Rough figures, taken from calculations and perturbed at random

With approximate hybrid DFT (HSE06), we obtain for N on O's site next to Y on Hf's site in HfSiO4 [I41/amd] an E_bind (> 0 is attractive) for neutral pair from neutral constituents of 1.98 eV.
With approximate hybrid DFT (HSE06), we obtain for a vacancy–S defect pair (V_P–S_P) in zincblende indium phosphide (remark: the host may rearrange around S_P–v_P(0)) an E_bind (> 0 is attractive) for (S_P–V_P)[0] formed from S_P[+] + V_P[-] of 0.37 eV.
Calculations on a Li–F defect pair (Li_Ga–F_N) in wurtzite gallium nitride with approximate hybrid DFT (HSE06) yield an E_bind (> 0 is attractive) for (F_N–Li_Ga)[+] formed from F_N[2+] + Li_Ga[-] of 1.92 eV.
With approximate hybrid DFT (HSE06), we obtain for a H–vacancy defect pair (H_i–V_As) in zincblende gallium arsenide (remark: v_As–H_i can rearrange into a lower defect; v_As can rearrange into a lower defect) an E_bind (> 0 is attractive) for neutral pair from neutral constituents of 2.5 eV.
With approximate hybrid DFT (HSE06), we obtain for a C–Al defect pair (C_N–Al_Si) in beta-silicon nitride an E_bind (> 0 is attractive) for (Al_Si–C_N)[-] formed from Al_Si[-] + C_N[0] of -0.43 eV.
Calculations on a N–Cl defect pair (N_i–Cl_C) in 4H-silicon carbide with approximate hybrid DFT (HSE06) (remark: N_i can rearrange into a lower defect) yield an E_bind (> 0 is attractive) for neutral pair from neutral constituents of 3.13 eV.
Calculations on Y on Sn's site next to a vacancy of O in α-SnO [P4/nmm] with approximate hybrid DFT (HSE06) (remark: Y_Sn–v_O(+1) has rearranged away from the named sites) yield an E_bind (> 0 is attractive) for neutral pair from neutral constituents of 0.38 eV.
With approximate hybrid DFT (HSE06), we obtain for a vacancy–F defect pair (V_O–F_O) in cubic yttrium oxide an E_bind (> 0 is attractive) for (F_O–V_O)[0] formed from F_O[0] + V_O[0] of 0.41 eV.